| crystal | space group | case | functional | remark | result |
|---|---|---|---|---|---|
| PdF2 (palladium(II) fluoride) | P4_2/mnm, No. 136 | (100) surface plane, from the bulk band edges | ML-r2SCAN | - | valence band maximum below the vacuum level 7.22 eV |
| amorphous As29Si19Te52 | - | - | an ML model of a learned potential | - | density 4.68 g/cm^3 |
| AlAuSeS | I2_12_12_1, No. 24 | T = 300 K | ML-r2SCAN | - | κ_L (isotopically pure) 1.72 W/mK |
| Cr8O21 | P1, No. 1 | P_{Cr} | an ML model of the study of a defect (r²SCAN, against HSE06's band edges, with one trapped carrier's self-interaction removed) | further charges may be stable | mid-gap defect formation energy in the most favourable chemical-potential limit 1.13 eV |
| Sn2SrRuO6 | I4/m | - | ML-r2SCAN | without LO-TO splitting | maximum zone-center phonon frequency (no LO-TO splitting) 679 1/cm |
| non-crystalline Y44.4O33.3N22.2 | - | - | ML-r²SCAN with HSE06's shift | a learned potential made the glass; this method failed a lab check | predicted E_Tauc 3.01 eV |
| indium arsenide/AlxGa1−xSb (x = 0.375) heterostructure on a (001) In0.34Al0.66As substrate | - | - | ML-HSE06+SOC | this method failed a lab check | band offset VBM(InAs) − VBM(Al0.375Ga0.625Sb) -0.59 eV |
| TmLaS3 | Pnma, No. 62 | (110) surface plane | ML-r2SCAN | 4f levels left out | valence band maximum below the vacuum level 5.87 eV |
| tetragonal hafnium dihydride (101) grown on tetragonal Ba2HfS4(110) | - | - | ML-r²SCAN+rVV10 | this method failed a lab check | work per unit area to separate the interface into two free surfaces 1.07 J/m2 |
| non-crystalline Hf16.2Ti11.7Y6.5O65.6 | - | - | ML-r²SCAN+rVV10 | a learned potential made the glass | density 6.93 g/cm^3 |
| Ti3Nb9Ni2Rh3 | P4mm | - | ML-r2SCAN | - | predicted bandgap energy 0.00 eV |
| non-crystalline GaAsTe (atomic ratio Ga:As:Te = 64:19:17) | - | - | ML-r²SCAN+rVV10 | a learned potential made the glass | E-modulus 57 GPa |
| Bi2Ag19Sb6Te10 | I4/mmm, No. 139 | - | ML-r²SCAN+rVV10 | - | B_0 64 GPa |
| AgAs3 | Cmcm, No. 63 | - | ML-r2SCAN | - | B_0 62 GPa |
| Cr4Sn7P8RuO48 | Pbcn, No. 60 | - | ML-r²SCAN+rVV10 | - | shear elastic modulus 42.9 GPa |
| interface between Cu3Se2 and silicon(110) | - | - | ML-r²SCAN with HSE06 band edges | this method failed a lab check | electron Schottky barrier 0.48 eV |
| single-layer tungsten diselenide channel with an a-Al2Ca2S5 dielectric | - | - | ML-r²SCAN with hybrid band edges | a learned potential made the glass; this method failed a lab check | band offset CBM(Al2Ca2S5) − CBM(WSe2) 1.86 eV |
| hexagonal lanthanum(0001) grown on rhombohedral nickel titanate (0001) | - | - | ML-r²SCAN+rVV10 | this method failed a lab check | work per unit area to separate the interface into two free surfaces 3.08 J/m2 |
| TaO3H | P2_1/m, No. 11 | - | ML-r²SCAN+rVV10 | - | effective hole mass 2.76 m_0 |
| Li4PaPu3O8 | F-43m | - | ML-HSE06 | - | predicted bandgap energy 0.03 eV |
| amorphous La45Hf37Y18 oxide | - | - | ML-r²SCAN+rVV10 | a learned potential made the glass | density 7.15 g/cm^3 |
| VSb2 | I4/mcm | - | ML-r2SCAN | - | plasma frequency 2.37 eV |
| P63mc MoN(10-10) on Fm-3m CaO(100) | - | - | ML-r²SCAN+rVV10 | this method failed a lab check | work per unit area to separate the interface into two free surfaces 1.27 J/m2 |
| CuZn(110) on C(111) (diamond structure) | - | - | ML-r²SCAN+rVV10 | this method failed a lab check | reversible work per unit area to separate the interface into two free surfaces 1.00 J/m2 |